Neural-network predictions (not first-principles results):

Calculations on InGa(BO3)2 (R-3) with ML-r2SCAN+U yield a shear modulus G of 96 GPa.
With ML-r2SCAN meta-GGA, we obtain for the (010) BGa2InO6 surface (Pnma) a valence band maximum below the vacuum level of 7.14 eV.
With ML-r2SCAN meta-GGA, we obtain for Pb3Cu deposited on amorphous Al2O3 (remark: a learned potential made the glass) a work of separation W_sep without relaxation of 0.21 J/m^2.
Calculations on GaCoF6 (P-1) with ML-r2SCAN+U (remark: without LO-TO splitting) yield a highest optical phonon frequency at Γ of 633 cm-1.
Calculations on ClH6N3O4Sn3 (Cmc2_1) with ML-r2SCAN+rVV10 yield a predicted bandgap energy of 2.63 eV.
With ML-r2SCAN meta-GGA, we obtain for amorphous SiO2/HfO2 with an oxide layer of 75% Sr and 25% W (remark: a learned potential made the glass; this method failed a lab check; the HfO2 is largely crystalline) a ΔVt of -0.915 V.
With ML-r2SCAN meta-GGA, we obtain for AsCoInLa2N3 (P4/nmm) a predicted bandgap energy of 0.00 eV.
With ML-r2SCAN meta-GGA, we obtain for PdSn on GaN(10-10) an interface energy per unit area of 1.73 J/m^2.
Calculations on Ba3N2O12Si6 (P-3) with ML-r2SCAN meta-GGA (remark: without LO-TO splitting) yield a highest optical phonon frequency at Γ of 1121 cm-1.
Calculations on an IrSn/AlN(0001) stack with ML-r2SCAN meta-GGA yield an interface energy per unit area of 2.14 J/m^2.
Calculations on BiCoO6RuSr (Pc) with ML-r2SCAN+U yield a formation energy of -1.72 eV atom⁻¹.
Calculations on Mo2N(100) [I4_1/amd] covered by ZrPtGe(100) [Pnma], fit 2 with ML-r2SCAN+rVV10 (remark: this method failed a lab check) yield a work of separation per unit area of 3.61 J/m^2.